# Neural-network predictions for materials that may not exist

* Se0.6Sb0.19S0.11Ge0.1 glass: ML-r2SCAN+rVV10 (remark: a learned potential made the glass) volumetric mass density 4.5 g/cm³
* crystalline Hf3NbN4 on amorphous HfSiO4 with 2 O/nm² between them: ML-r²SCAN (remark: a learned potential made the glass; this method failed a lab check) effective workfunction Φ_eff 4.1 eV
* ordered Ta0.5Nb0.5Br0.5Cl0.5O2 [R32, rhombohedral]: ML-r2SCAN+rVV10 G-modulus 23 GPa
* Ca2Y13I3N11 [P3m1, trigonal]: ML-r2SCAN+rVV10 heat of formation -1.8 eV atom⁻¹